HoSi2Ni3 | ML-estimated resistivity | 11.9 microhm-centimetres